At the ML-r2SCAN+rVV10 level, the (11-22) surface of Hf5Ge3 (P63/mcm) shows a work function of 3.90 eV.
According to ML-r2SCAN+rVV10, the (010) surface of Zn3O2S (Cmc21) has a surface energy γ of 0.89 J/m².
According to ML-r2SCAN+rVV10 with HSE06 band edges, a samarium-for-barium substitution in orthorhombic ordered BaSe0.8Te0.2 (Immm, no. 71) (remark: further charges may be stable; 4f levels left out) has a (+1/0) CTL above the VBM of 2.58 eV.
At the ML-r2SCAN meta-GGA level, tetragonal Co10Rh4Sn13Sr6 (P-4m2, no. 115) shows a bulk modulus of 75 GPa.
At the ML-r2SCAN, quasi-harmonic to first order level, trigonal ReRu2Sr2 (P-3m1, no. 164) shows a direction-averaged linear expansion coefficient αL(300 K) computed with the r2SCAN functional of 11.2 ×10⁻⁶ K⁻¹.
According to an ML model of a learned potential, non-crystalline (Al2O3)0.562(MgO)0.266(SiO2)0.109(TiO2)0.062 has a mass density (ρ) of 2.86 g/cm3.
According to ML-r2SCAN meta-GGA, W alloyed with I (T = 600 K) has a segregation free energy at grain boundaries (ΔF_seg) of -2.36 eV.
According to ML-r2SCAN+rVV10 with HSE06 band edges, the RuAl(110)/1L BiOCl contact (remark: this method failed a lab check) has an electron Schottky barrier of -0.26 eV.
According to ML-r2SCAN+rVV10, La3AuGeSe7 (Pa-3) has a bulk modulus of 59 GPa.
According to ML-r2SCAN meta-GGA, orthorhombic ClCuF (Pna21, no. 33) (remark: without LO-TO splitting) has a highest-frequency Γ mode without LO–TO splitting of 450 1/cm.
According to ML-DD-RSH-CAM, a missing oxygen atom in monoclinic Al2O9Sc4 (P21/c, no. 14) (remark: further charges may be stable) has a (+1/0) CTL above the VBM of 5.64 eV.
According to ML-r2SCANh, hexagonal GeSe2Zn (P63mc, no. 186) has an ε(0) of 17.2.
According to ML-HSE06 hybrid DFT, a fluorine-for-sulfur substitution in orthorhombic BPS4 (I222, no. 23) (remark: further charges may be stable) has a (0/-1) CTL above the VBM of 1.61 eV.
At the ML-r2SCAN meta-GGA level, the (100) face of tetragonal Al5B4Ir (P4/m, no. 83) shows a surface energy γ of 1.52 J/m².
According to ML-HSE06 hybrid DFT, a fluorine-for-sulfur substitution in orthorhombic HfS3Sr (Pnma, no. 62) (remark: further charges may be stable) has a (+1/0) CTL above the VBM of 2.31 eV.
According to ML-r2SCAN meta-GGA, amorphous Ca40Cu25Ti35 (remark: a learned potential made the glass; the modulus is about 15% above a fully relaxed glass's) has a tensile modulus of 32.8 GPa.
At the ML-r2SCAN with HSE06's shift level, non-crystalline (Ta2O5)0.35(MgO)0.307(ZrO2)0.234(Al2O3)0.109 (remark: a learned potential made the glass; this method failed a lab check) shows an estimated Tauc-plot optical bandgap of 4.90 eV.
At the ML-r2SCAN meta-GGA level, Li8Mn4Si3GeO16 (Cmcm) (remark: without LO-TO splitting) shows a highest-frequency Γ mode without LO–TO splitting of 975 1/cm.
According to ML-RPBE, the (111) face of tetragonal AlNiTi (P4/nmm, no. 129) has a RPBE-calculated oxygen adsorption energy ΔE_O* of -2.14 eV.
According to ML-r2SCAN meta-GGA, hexagonal InPdSc (P63/mmc, no. 194) has a plasma frequency ωp of 4.81 eV.
According to ML-r2SCAN+rVV10, monoclinic I4KRbTl2 (P2/m, no. 10) has a hole effective mass of 1.41 m_e.
According to ML-r2SCAN meta-GGA, Ta6Mn2V3Zn3Ga15 (Pmm2) has a shear modulus G of 86 GPa.
According to ML-r2SCAN meta-GGA, Bi2S3 (P63mc) has a clamped-ion permittivity ε∞ computed with the r2SCAN functional of 11.2.
At the ML-r2SCAN meta-GGA level, the (310) face of tetragonal IrPt4 (I4/m, no. 87) shows a surface energy γ of 1.91 J/m².